Estimates, from a fitted model

ML-estimated bandgap [eV]
lutetium thulium iron oxide (Lu<sub>0.6</sub>Tm<sub>0.4</sub>Fe<sub>2</sub>O<sub>4</sub>): 0.65
EuAs2Se4: 1.31
Zn0.93Ca0.07O: 3.28
In<sub>0.9</sub>Ga<sub>0.1</sub>As<sub>0.8</sub>P<sub>0.2</sub>: 0.69
BaTi<sub>3</sub>Nb<sub>2</sub>P<sub>2</sub>S<sub>17</sub>: 1.16
Rb<sub>2</sub>PdCl<sub>6</sub>O<sub>18</sub>: 2.88
NaBr0.05Cl0.95: 8.12
BaINO<sub>2</sub> (No. 221): 3.48
Sr<sub>2</sub>GeSe<sub>2</sub>S<sub>2</sub>: 2.65
In<sub>2</sub>Bi<sub>3</sub>Se<sub>7</sub>I<sub>0.9</sub>Br<sub>0.1</sub>: 1.23
ZnInCo3PO4: 1.21
Ba<sub>3</sub>Al<sub>6</sub>W<sub>2</sub>Se<sub>13</sub>S<sub>3</sub>: 2.12
potassium rubidium tantalum sulfide (K<sub>2.88</sub>Rb<sub>0.12</sub>TaS<sub>4</sub>): 3.24
PBiS: 0.85
Sr3Sc4Zn2Se11: 1.82
Lu2Ge2Se7: 1.70
RbN<sub>0.8</sub>V<sub>0.2</sub>HgO<sub>4</sub>: 3.28
barium silver iridium oxide (Ba<sub>3</sub>AgIrO<sub>6</sub>): 0.54
P<sub>0.94</sub>InSb<sub>0.06</sub>: 1.21
La(ScSe<sub>2</sub>)<sub>3</sub>: 1.14
cesium aluminum zinc telluride (CsAl<sub>5</sub>Zn<sub>4</sub>Te<sub>12</sub>): 2.40
ReEu2S5: 1.04
TePb0.89Sn0.11: 0.20
calcium barium zirconium fluoride (Ca<sub>0.96</sub>Ba<sub>0.04</sub>ZrF<sub>6</sub>): 9.07
cadmium platinum selenide (CdPt<sub>2</sub>Se<sub>3</sub>): 0.86
SbH56C24I9N4: 2.02
rubidium strontium aluminum sulfide (RbSr<sub>4</sub>Al<sub>5</sub>S<sub>12</sub>): 3.98
Tb(CuS)<sub>3</sub>: 1.64
Na<sub>2</sub>Zn<sub>2</sub>TeO<sub>6</sub>: 3.36
Tb<sub>4</sub>GaAsSe<sub>9</sub>: 1.54
K<sub>4</sub>Hf<sub>2</sub>Si<sub>3</sub>O<sub>12</sub>: 6.41
Bi<sub>2</sub>HS<sub>2</sub> (No. 12): 0.84